formula  space group  case  method  remark  result
junction between AgNbO3 and BaxCa1−xSnO3 (x = 0.5) (substrate: GdScO3(001))  -  -  an ML model of a dielectric-dependent hybrid+SOC  this method failed a lab check  CBO (Ba0.5Ca0.5SnO3 relative to AgNbO3) 0.62 eV
Ta2Se2O9  P21, monoclinic  -  ML-r2SCAN+U  -  static dielectric constant κ 19.8
RuGaAl  I4mm  (001) surface  ML-r²SCAN  -  work function φ 3.55 eV
Ag10Si4O13  P-1, triclinic  H_i  ML-DD-RSH-CAM  further charges may be stable  donor level (+/0) above E_v 2.45 eV
amorphous Al2O3–SrO–SiO2–Ta2O5 (25 mol% Al2O3, 47.4 mol% SrO, 21.1 mol% SiO2, 6.6 mol% Ta2O5)  -  -  ML-r²SCAN  a learned potential made the glass  estimated bandgap with tail states 4.17 eV
junction between NaNbO3 and NaTaO3 (substrate: SrTiO3(001))  -  -  an ML model of a dielectric-dependent hybrid+SOC  this method failed a lab check  VBO (NaNbO3 relative to NaTaO3) 0.23 eV
SrHf0.75Ti0.25O3/La0.5Y0.5Al0.5Lu0.5O3 on KNbO3(001)  -  -  an ML model of a dielectric-dependent hybrid+SOC  this method failed a lab check  VBO (SrHf0.75Ti0.25O3 relative to La0.5Y0.5Al0.5Lu0.5O3) -0.49 eV
Ca2PdO4  Pbam, orthorhombic  Sc_Ca  ML-r2SCAN with HSE06 band edges  further charges may be stable  donor level (+/0) above E_v 1.68 eV